Machine-learning estimates, not calculations

Within estimated HSE06, interstitial Pd diffusion in HfO2 [Pca21] (polar orthorhombic, charge +3) is found to have a migration barrier of 2.69 eV.
Within ML-estimated r2SCAN, interstitial Sn, q = +4 in GaP [F-43m] (zinc-blende) is found to have a migration barrier of 2.12 eV.